Immm V3B4(001) on F-43m BeTe(110) | ML-r²SCAN+rVV10 with HSE06 band edges (remark: this method failed a lab check) | Schottky barrier Φ_n 1.4 eV
YPd3 (111)/AlGaN2 (010) [wurtzite (10-10)] interface | ML-r²SCAN+rVV10 with HSE06 band edges (remark: this method failed a lab check) | Schottky barrier Φ_n 2.2 eV
SrHg (100)/Sb2Te3 (0001) interface | ML-r²SCAN+rVV10 with HSE06 band edges (remark: this method failed a lab check) | Schottky barrier Φ_n -0.3 eV
P63/mmc Ti2GaC(0001) on R-3m RbHoO2(0001) | ML-r²SCAN+rVV10 with HSE06 band edges (remark: this method failed a lab check; 4f levels left out) | Schottky barrier Φ_n 4.4 eV
Pbcn Mo2C(010) on P63mc GaN(11-20) | ML-r²SCAN+rVV10 with HSE06 band edges (remark: this method failed a lab check) | Schottky barrier Φ_n 0.9 eV
TiN (100)/CsN3 (100) interface | ML-r²SCAN+rVV10 with HSE06 band edges (remark: this method failed a lab check) | Schottky barrier Φ_n 1.0 eV
Pd (100)/K2Se3 (110) interface, fit 3 | ML-r²SCAN+rVV10 with HSE06 band edges (remark: this method failed a lab check) | Schottky barrier Φ_n 0.9 eV
V8N (110)/cubic CdS (110) interface | ML-r²SCAN+rVV10 with HSE06 band edges (remark: this method failed a lab check) | Schottky barrier Φ_n 0.0 eV
Pm-3n Nb3Sn(110) on F-43m ScPtSb(110) | ML-r²SCAN+rVV10 with HSE06 band edges (remark: this method failed a lab check) | Schottky barrier Φ_n 0.8 eV
TaC (100)/Sb2Se3 (100) interface | ML-r²SCAN+rVV10 with HSE06 band edges (remark: this method failed a lab check) | Schottky barrier Φ_n 0.1 eV
Pnma SrRuO3(010) on Ibam SiS2(100) | ML-r²SCAN+rVV10 with HSE06 band edges (remark: this method failed a lab check) | Schottky barrier Φ_n 0.5 eV
YB12 (111)/CaO (100) interface | ML-r²SCAN+rVV10 with HSE06 band edges (remark: this method failed a lab check) | Schottky barrier Φ_n 2.0 eV
Ta (100)/trigonal GeO2 (10-11) interface | ML-r²SCAN+rVV10 with HSE06 band edges (remark: this method failed a lab check) | Schottky barrier Φ_n 0.3 eV
Fm-3m Co2MnGa(100) on I4/mmm Ba2HfS4(110) | ML-r²SCAN+rVV10 with HSE06 band edges (remark: this method failed a lab check) | Schottky barrier Φ_n -0.4 eV
Nb3Au (100)/KAuO2 (010) interface | ML-r²SCAN+rVV10 with HSE06 band edges (remark: this method failed a lab check) | Schottky barrier Φ_n 0.8 eV
AlB2-type YSi2 (10-10)/Ag2SiS3 (001) interface | ML-r²SCAN+rVV10 with HSE06 band edges (remark: this method failed a lab check) | Schottky barrier Φ_n 1.2 eV